Surrogate-model predictions

At the surrogate HSE06 level, a defect pair of a substitutional nitrogen impurity at the oxygen site and a substitutional potassium impurity at the hafnium site in baddeleyite-type HfO2 (remark: shallow levels aren't counted) shows an E(0/2−) - E_VBM of 2.53 eV.